{"formula": "BaLa3Ca4", "sg": "Pmn21, no. 31", "xc": "ML-r²SCAN", "second-order elastic constant C66 [GPa]": 10.9}